Surrogate-model predictions

According to ML-estimated hybrid DFT (HSE06), Sn(Hf)-Co(i) in monoclinic HfO2 [#14] has a binding energy of the complex (Sn(Hf) (q = 0) + Co(i) (q = 0) ⇌ (Sn(Hf)–Co(i)) (q = 0), isolated defects minus complex) of 0.31 eV.